Machine-learning estimates, not calculations

Within estimated r2SCAN+rVV10, tetragonal MoO2(100) on top of tetragonal TiAl3(101) is found to have a work of separation (WoS) of 2.88 J/m².
α-Po(100) on top of tetragonal W5Si3(100) was studied in estimated r2SCAN+rVV10, where its work of separation (WoS) equals 1.44 J/m².
I4/mmm MoSi2(110) on I41/amd MoB(001) was studied in estimated r2SCAN+rVV10, where its work of separation (WoS) equals 4.21 J/m².
Within estimated r2SCAN+rVV10, hexagonal Co(10-11) on top of hexagonal Ru(10-11) is found to have a work of separation (WoS) of 5.03 J/m².
Within estimated r2SCAN+rVV10, Pnma Nb2C(100) on Im-3m Mo(100) is found to have a work of separation (WoS) of 5.24 J/m².
tetragonal PbClF(001) on top of hexagonal MoSe2(0001) was studied in estimated r2SCAN+rVV10, where its work of separation (WoS) equals 0.25 J/m².
B2 TiTc(111) on top of rhombohedral TlErS2(0001) was studied in estimated r2SCAN+rVV10 (remark: this method failed a lab check: work of separation), where its work of separation (WoS) equals 1.53 J/m².
Fm-3m BaF2(110) on F-43m ZnS(110) was studied in estimated r2SCAN+rVV10, where its work of separation (WoS) equals 0.45 J/m².